Approximate values from a learned model for possibly hypothetical materials

SrCaGa in C2/m, (11-2) surface | an ML model of the study of adsorption in HSE06+D4 (starting from r²SCAN's structures) | HSE06-D4 Ead of H: -0.8 eV
(111) Ru21Cr2B6 surface in Fm-3m | ML-r²SCAN | r2SCAN Ead(NH3): -1.2 eV
(010) VPtTe2 surface in P2_1/c | ML-RPBE | Ead of O using RPBE: 1.4 eV
(115) Al7Ti3 surface in P-4m2 | an ML model of the study of adsorption in HSE06 (starting from r²SCAN's structures) | E_ads(H) from HSE06: -0.9 eV
(10-11) Sn2FeLa6 surface in P-62m | ML-RPBE | *OH adsorption energy ΔE from RPBE: -2.2 eV
TaWCoNiB2 in P-3m1, (01-13) surface | ML-r²SCAN | r2SCAN Ead(OOH): 1.9 eV
(110) PbPd8GaEu2 surface in P2_1/c | ML-RPBE | Ead of O using RPBE: 0.2 eV
(100) In8Ag2As7Te3 surface in Cm | an ML model of the study of adsorption in HSE06 (starting from r²SCAN's structures) | E_ads(S) from HSE06: 0.0 eV
(012) SnPdSc surface in Pnnm | an ML model of the study of adsorption in HSE06 (starting from r²SCAN's structures) | E_ads(H) from HSE06: -0.5 eV
BiVO4 in I41/amd, (100) surface | ML-BEEF-vdW, on RPBE's structures | energy of adsorption Ead of oxygen at the BEEF-vdW level: 3.5 eV
(010) ordered CdSe0.25S0.75 surface in Pmn2_1 | ML-r²SCAN | r2SCAN-calculated oxygen adsorption energy ΔE_O: 2.4 eV
(112) Mn2YLi9Si5 surface in P4/mmm | ML-RPBE | Ead of H using RPBE: -0.5 eV
(001) ordered Hf0.2Zr0.8N surface in I4/m | ML-RPBE | Ead of O using RPBE: -1.0 eV
Er4NiB4Pd3 in Pmmn, (021) surface | ML-RPBE | Ead of S using RPBE: -2.8 eV
(114) Ni2MgSi3 surface in I4/mmm | ML-RPBE | Ead of O using RPBE: -1.1 eV
TiVGeC in P-3m1, (10-10) surface | ML-BEEF-vdW, on RPBE's structures | energy of adsorption Ead of hydrogen at the BEEF-vdW level: 0.1 eV
KPu2O4 in R-3m, (0001) surface | ML-RPBE | Ead of O using RPBE: 1.5 eV
(-121) Rh3BSb surface in P-1 | ML-RPBE | Ead of H using RPBE: -0.4 eV
(010) SiTcO4 surface in Cmmm | ML-r²SCAN | r2SCAN Ead(CH3): 0.1 eV
(013) Ta2TiC3 surface in Immm | an ML model of the study of adsorption in HSE06+D4 (starting from r²SCAN's structures) | HSE06-D4 Ead of O: -0.1 eV
(0001) NbTiPbLiC2S2 surface in P6_3mc | ML-RPBE | *OOH adsorption energy ΔE from RPBE: 3.6 eV
(100) Mo2PrSbO9 surface in C2/c | an ML model of the study of adsorption in HSE06 (starting from r²SCAN+rVV10's structures) | E_ads(H) from HSE06: 0.1 eV
(10-14) Ti4C2ON surface in R-3m | ML-r²SCAN | r2SCAN Ead(CO): -1.0 eV
(105) HgBa2 surface in I4/mmm | an ML model of the study of adsorption in HSE06 (starting from r²SCAN's structures) | E_ads(H) from HSE06: -0.5 eV